# Properties predicted by machine learning for real and hypothetical materials

We ran ML-r2SCAN+U on NaV<sub>3</sub>O<sub>7</sub> (Pnma, #62) (remark: without LO-TO splitting) and found that its highest phonon wavenumber at q = 0 (without LO–TO splitting) is 1054 1/cm.